{"formula": "Hf₄Ir₅Mg", "sg": "No. 123", "xc": "ML-r²SCAN", "plasma frequency [eV]": 5.10}
{"formula": "Zr2Co2Ag", "sg": "P4/mbm", "xc": "ML-r²SCAN", "plasma frequency [eV]": 2.67}
{"formula": "Ni₃Y₂", "sg": "No. 64", "xc": "ML-r²SCAN", "plasma frequency [eV]": 2.65}
{"formula": "Ge₂Si₂Sr₃", "sg": "No. 12", "xc": "ML-r²SCAN", "plasma frequency [eV]": 2.63}
{"formula": "Rh₄ScSi₂", "sg": "No. 65", "xc": "ML-r²SCAN", "plasma frequency [eV]": 4.56}
{"formula": "AgAu₂Zn", "sg": "No. 123", "xc": "ML-r²SCAN", "plasma frequency [eV]": 8.50}
{"formula": "Zr2Ta5Ti3Al5C5", "sg": "Pnma", "xc": "ML-r²SCAN", "plasma frequency [eV]": 2.30}
{"formula": "K4Pt3Bi2", "sg": "P-62m", "xc": "ML-r²SCAN", "plasma frequency [eV]": 2.80}
{"formula": "Li₂Rh", "sg": "No. 191", "xc": "ML-r²SCAN", "plasma frequency [eV]": 6.13}
{"formula": "AlGa₃Mg₄", "sg": "No. 166", "xc": "ML-r²SCAN", "plasma frequency [eV]": 8.96}
{"formula": "Ba₃Ga₂In₃", "sg": "No. 63", "xc": "ML-r²SCAN", "plasma frequency [eV]": 2.13}
{"formula": "MgMo₂Ta", "sg": "No. 44", "xc": "ML-r²SCAN", "plasma frequency [eV]": 4.57}
{"formula": "GaMg₂Ra", "sg": "No. 129", "xc": "ML-r²SCAN", "plasma frequency [eV]": 3.20}
{"formula": "TiVW4Re2", "sg": "Pm", "xc": "ML-r²SCAN", "plasma frequency [eV]": 5.33}
{"formula": "CaIn₄Ni₂Sr", "sg": "No. 71", "xc": "ML-r²SCAN", "plasma frequency [eV]": 3.85}
{"formula": "NbSSeSn", "sg": "No. 2", "xc": "ML-r²SCAN+rVV10, from the Fermi surface", "mean plasma frequency [eV]": 3.54}
{"formula": "AuSb₂Y", "sg": "No. 129", "xc": "ML-r²SCAN", "plasma frequency [eV]": 4.83}
{"formula": "Y2Al9Co6Si6Ni", "sg": "P4/mmm", "xc": "ML-r²SCAN", "plasma frequency [eV]": 3.46}
{"formula": "VMo3Te2B6", "sg": "P-6m2", "xc": "ML-r²SCAN+rVV10", "plasma frequency [eV]": 3.63}
{"formula": "Hf4Ti2Mn9Ge3", "sg": "P63/mmc", "xc": "ML-r²SCAN", "plasma frequency [eV]": 1.53}
{"formula": "AgCr₄RuSn₁₅", "sg": "No. 187", "xc": "ML-r²SCAN", "plasma frequency [eV]": 2.76}
{"formula": "Ta3Fe7NiPd", "sg": "C2", "xc": "ML-r²SCAN", "plasma frequency [eV]": 2.45}
{"formula": "MnRhRuSb", "sg": "No. 119", "xc": "ML-r²SCAN", "plasma frequency [eV]": 3.41}
{"formula": "GaMn₂NiSc₅Si₄", "sg": "No. 123", "xc": "ML-r²SCAN", "plasma frequency [eV]": 2.12}